Estimates, from a fitted model

# ML-estimated modulus of compression [gigapascals]; ML-estimated Debye temperature [K]; ML-estimated shear modulus [GPa]
Hf7As4 is 138, 256, 68
LiMnTiS4 is 61, 344, 26.7
Na0.99K0.01H is 20.0, 485, 17.3
CsO3 is 15.9, 152, 6.2
V2Al0.3Ni0.7C is 204, 547, 100
TaTi3Fe8 is 204, 461, 91
Mg6Al16Ir7 is 137, 356, 67
CeMg2 is 37.7, 244, 19.3
LuNiIn2 is 90, 253, 44.8
CrTe4 is 34.9, 167, 18.0
MnGa4Se3S4 is 43.7, 251, 21.5
FeH3 is 107, 734, 90
LuO12 is 18.1, 237, 11.1
Be3Al1.99Fe0.01Si6O18 is 180, 805, 76
V1.96Ga2.04 is 144, 443, 78
SrPd3S4 is 98, 281, 32.2
K2CeAs2SO10 is 45.8, 334, 24.0
Zn0.5Ca0.5O is 115, 488, 61
IrPt4 is 281, 251, 81
NdCr2AgH4Se10 is 34.3, 200, 15.0
Cs4SnBr6 is 10.6, 110, 5.6
Hg0.01Sn0.99S is 35.5, 219, 21.7
EuTeO4 is 107, 349, 49.4
Sc3ZrSb4 is 73, 287, 44.1
MoAu is 218, 308, 86
Ta23Ru6 is 228, 296, 88
Ti6PtSiC4 is 195, 602, 123
CeKO2 is 76, 361, 42.2
NaAl0.93Fe0.07Si2O6 is 135, 742, 83
HgAs is 39.8, 148, 18.6
NaFeSbO4F is 96, 450, 48.1
Ti0.95Zr0.05C0.98 is 240, 906, 188